We used a machine-learned model to estimate what the named method would give for every value below; these are not calculations or measurements. Some random noise has been added.

Within ML-r²SCAN, the interface segregation energy (referenced to the dopant inside the semiconductor, negative if the best interface site attracts it) for one Mn atom in an interstitial position at the buried interface of TiAl-covered Si(111) (remark: an idealized interface) comes to -2.30 eV.
What does ML-r²SCAN give for the interfacial dopant segregation energy of one Ni atom in an interstitial position at an interface site in the IrGe/Si(111) stack (remark: an idealized interface)? -1.4 eV.
In ML-HSE06, the complex binding energy (neutral defects, positive = bound) associated with interstitial B next to interstitial S in diamond-cubic Ge (Fd-3m) is about 1.33 eV.
The ML-HSE06 data give the binding energy (> 0 is attractive) for neutral defects for the (Ca_Si–Al_Si) defect complex in Si as 1.2 eV.
ML-r2SCAN+rVV10 | the Ce(111)/ZrC(001) (rock salt structure) boundary decorated with Cl at 1.25 monolayer coverage (remark: this method has passed no lab check, and failed one on pairs that react) | work of adhesion (energy per area to part the interface into relaxed surfaces, leaving the impurity where the energy is lower) | about 0.7 J m-2
If you need the relaxed film-substrate work of separation for Pd2Si(11-21) (Fe2P structure) covered first with Cl impurities at 7.5e14 cm⁻² and then with Pt(001) (remark: this method has passed no lab check, and failed one on pairs that react), ML-r2SCAN+rVV10 gives 0.76 J m-2.
The ML-HSE06 data give the attachment energy (one extra neutral interstitial joining a neutral cluster, positive if bound) for the complex formed when an extra F atom between lattice sites joins a complex of one vacancy and four Zn on adjoining lattice sites in diamond cubic Si as 2.8 eV.
With the ML-r²SCAN functional, the interfacial dopant segregation energy for the Ti_i defect at the buried interface of MoAl5-covered Si(111) (remark: an idealized interface) works out to -1.5 eV.
Question: For a Te-on-O substitution adjacent to an interstitial W atom in m-HfO$_{2}$, what is the pair binding energy (positive if bound) for neutral pair from neutral constituents in ML-HSE06? Answer: 0.6 eV.
System: Sn substituting for Si at the boundary between Si(100) and a film of Ni2Ga3 (remark: an idealized interface); functional: ML-r²SCAN; best-site segregation energy: 0.09 eV.
Here the segregation energy per atom (most stable interface position minus a position inside the semiconductor) for the N_Si substitutional defect at the plane of contact between C49-TiSi2 and SiGe(100) (remark: an idealized interface) is given by ML-r²SCAN as about -3.6 eV.
